At the ML-r2SCAN meta-GGA level, ZrSc2Mg6 [P6/mmm, No. 191] shows a bulk over shear modulus of 1.5.
According to ML-r²SCAN+U, TlCoRhF6 [P312, No. 149] (for T = 300 K) has a median speed (heat carriers) of 1.5 km/s.